# Approximate values from a learned model for real and hypothetical materials (not first-principles results)

Calculations on AgClO4Te [Pnma, No. 62] with ML-r2SCAN+U and HSE06 yield a static dielectric constant ε0 of 14.4.

With ML-r2SCAN and r2SCAN+rVV10, we obtain for BaCu2SSe3Si [P1, No. 1] a static dielectric constant ε0 of 10.6.

Calculations on Bi2CoO6Sn [C2, No. 5] with ML-r2SCAN+U, with HSE06's ε∞ yield a static dielectric constant ε0 of 38.5.

Calculations on Al2O8PbSi2 feldspar with ML-r2SCAN meta-GGA yield a static dielectric constant ε0 of 10.9.

Calculations on Ca3O9TiWZn [P63mc, No. 186] with ML-r2SCAN meta-GGA yield a static dielectric constant ε0 of 23.6.

With ML-r2SCAN and r2SCAN+rVV10, we obtain for PSeSrY [R3m, No. 160] a static dielectric constant ε0 of 16.3.

Calculations on Ba3Ga2N4 [C2/c] with ML-r2SCAN meta-GGA yield a static dielectric constant ε0 of 29.2.

With ML-r2SCANh, we obtain for CdIO6Sc [P-31c, No. 163] a static dielectric constant ε0 of 11.7.

With ML-r2SCAN and HSE06, we obtain for BiLaO4 [Cmc21, No. 36] a static dielectric constant ε0 of 20.0.

With ML-r2SCAN+U and HSE06, we obtain for NiO12V4Zn [C2/c, No. 15] a static dielectric constant ε0 of 9.6.

With ML-r2SCAN meta-GGA, we obtain for Sr2Ag2AsP [P-6m2] a static dielectric constant ε0 of 23.1.

Calculations on Ca8Se3Te7Zn2 [Fm-3m, No. 225] with ML-r2SCAN and r2SCAN+rVV10 yield a static dielectric constant ε0 of 11.7.

With ML-r2SCAN and r2SCAN+rVV10, we obtain for GeSe3SrTe [P21212, No. 18] a static dielectric constant ε0 of 17.0.

Calculations on AgAuBaS4Sn [C2, No. 5] with ML-r2SCAN and r2SCAN+rVV10 yield a static dielectric constant ε0 of 11.7.

Calculations on As21Ga24PSb2 [P-1, No. 2] with ML-r2SCANh yield a static dielectric constant ε0 of 13.3.

With ML-PBEsol+U, we obtain for O4UZr [I41md, No. 109] a static dielectric constant ε0 of 26.7.